Estimates, from a fitted model

For each compound: ML-estimated bulk modulus [gigapascals]; ML-estimated volume per atom [Å³ per atom]; ML-estimated formation energy [eV atom⁻¹]; ML-estimated Vickers hardness H_V [GPa]
TaBr₃ is 20.2, 27, -1.05, 1.7
NaBiSe₂O₈ is 61, 13.7, -1.09, 2.9
Fe₀.₉₇Pt₀.₀₃ is 161, 12.0, 0.01, 2.9
Au0.97As0.03F is 35.0, 17.2, -0.65, 1.1
TiB12 is 229, 7.5, -0.23, 33
Sn₂₅Ge₉ is 52, 31, 0.01, 3.0
Ba₂MgSi₂S₇ is 41.3, 25, -1.65, 2.6
MgBrF is 39.6, 18.7, -2.82, 1.6
YbMo0.92Pt0.08 is 86, 22, -0.06, 2.4
Zr₂SbN is 136, 17.5, -1.39, 6.2
NaPd3F13 is 25.4, 13.3, -1.52, 2.8
Sm2MgTi3Si3C2 is 116, 16.3, -0.71, 7.5
CoIO2 (space group R-3m) is 69, 15.4, -0.90, 5.7
NdMnAsO0.94F0.06 is 75, 18.4, -2.06, 4.5
Ti₀.₇Mn₀.₃ (space group P6₃/mmc, hexagonal) is 129, 15.3, -0.12, 4.9
ZrO₁.₉Se₀.₁ is 183, 11.9, -3.71, 10